Surrogate-model predictions

When C2/c Cu6Sn5(001) on Pnma GeS(001) is calculated with estimated r2SCAN+rVV10 (remark: this method failed a lab check: work of separation), the work of separation is 0.79 J/m². When CaCN2(01-12) on BaI2(001) is calculated with estimated r2SCAN+rVV10, the work of separation is 0.45 J/m². We ran estimated r2SCAN+rVV10 on Cs(100) on Ti3SiC2(10-12) and found that its work of separation is 0.92 J/m². We ran estimated r2SCAN+rVV10 on MnIr(112) on LiOH(001) (remark: this method failed a lab check: work of separation) and found that its work of separation is 0.75 J/m². When Ba3SnO(110) on RhSi(110) is calculated with estimated r2SCAN+rVV10, the work of separation is 1.4 J/m². When R-3m Y2C(0001) on R-3 MgPdF6(0001) is calculated with estimated r2SCAN+rVV10 (remark: this method failed a lab check: work of separation), the work of separation is 7.71 J/m². When Sc5Ge3(0001) on Pm(0001) is calculated with estimated r2SCAN+rVV10, the work of separation is 2.36 J/m². We ran estimated r2SCAN+rVV10 on Zn(0001) on Ba4Sb2O(001) (remark: this method failed a lab check: work of separation) and found that its work of separation is 0.95 J/m². When NbGa3(001) on GaAs(100) is calculated with estimated r2SCAN+rVV10 (remark: this method failed a lab check: work of separation), the work of separation is 1.74 J/m². When MgO(100) on NiO(100) is calculated with estimated r2SCAN+rVV10, the work of separation is 2.73 J/m². When Cu(100) on Mg(10-10) is calculated with estimated r2SCAN+rVV10, the work of separation is 2.43 J/m². We ran estimated r2SCAN+rVV10 on La(001) on ZrSi(111) (FeB structure) (remark: this method has passed no lab check, and failed one on pairs that react) and found that its work of separation is 2.25 J/m². We ran estimated r2SCAN+rVV10 on P4132 Ta3Al2C(110) on Fm-3m Ni(110) and found that its work of separation is 4.47 J/m². We ran estimated r2SCAN+rVV10 on MoO3(100) on SrF2(111) and found that its work of separation is 0.25 J/m². We ran estimated r2SCAN+rVV10 on Pm-3m RuAl(110) on Pm-3m Ti3AlN(110) and found that its work of separation is 4.74 J/m². When LuNbO4(010) on MgSiN2(010) is calculated with estimated r2SCAN+rVV10, the work of separation is 2.66 J/m². When WB(001) on Y3Ge5(011) is calculated with estimated r2SCAN+rVV10, the work of separation is 2.49 J/m². We ran estimated r2SCAN+rVV10 on Mg3P2(110) on BaBiO3(010) and found that its work of separation is 1.9 J/m². When cubic CdSe(110) on K2HgO2(110) is calculated with estimated r2SCAN+rVV10, the work of separation is 0.38 J/m². We ran estimated r2SCAN+rVV10 on Ru2B3(10-12) on TaRu(101) and found that its work of separation is 5.46 J/m². When I4/mcm W2B(101) on C2/m Sc2Si2O7(110) is calculated with estimated r2SCAN+rVV10 (remark: this method failed a lab check: work of separation), the work of separation is 1.46 J/m². We ran estimated r2SCAN+rVV10 on ZrNi3(10-10) on Ge2ON2(100) (remark: this method failed a lab check: work of separation) and found that its work of separation is 3.25 J/m². When WSi2(001) on V3S(100) is calculated with estimated r2SCAN+rVV10, the work of separation is 3.92 J/m². When C2/m Sr2Ru3O10(100) on I4/mmm Bi2O2Se(112) is calculated with estimated r2SCAN+rVV10 (remark: this method failed a lab check: work of separation), the work of separation is 1.16 J/m².